Estimates, from a fitted model

Columns: ML-estimated elastic constant C12 [GPa]; ML-estimated total thermal conductivity [W/(m K)]; ML-estimated Debye temperature [K]; ML-estimated formation energy [eV/atom]; ML-estimated compression modulus [GPa]
Cl8K2MgRe, 14, 0.8, 187, -1.7, 18
BrLiO3, 19, 1.4, 322, -0.74, 30
F3NaSr, 28, 2.9, 391, -3.7, 55
Al0.4Co0.6, 120, 26, 528, -0.39, 170
Mn3Ga2(SiO4)3, 110, 3.6, 633, -2.7, 170
Sc1.8Ta0.2C3.025, 90, 15, 655, -0.45, 160
Ni13Sr, 100, 48, 409, -0.05, 150
CHfMn2Si2, 120, 4.7, 501, -0.50, 180
P2Sn, 34, 15, 308, -0.13, 52
tetragonal Si2Ta3 (P4/mbm, No. 127), 130, 20, 403, -0.57, 220
Ba4F6O, 42, 2.0, 265, -3.9, 58
NiRhCu2, 170, 62, 362, -0.01, 180
Sr2O17 (R-3m), 19, 1.3, 254, -0.58, 24
CsF3Zn, 34, 2.0, 272, -2.9, 43
Co2Cs5Nb3O13, 34, 1.2, 242, -2.3, 44
AgSn, 62, 55, 187, -0.01, 62
AuO4V, 39, 5.3, 250, -1.4, 41
Cr3Ga2O12, 22, 4.4, 399, -1.8, 41
Pb2S7Sb2, 20, 0.9, 191, -0.32, 31
CuGd2, 33, 9, 184, -0.16, 46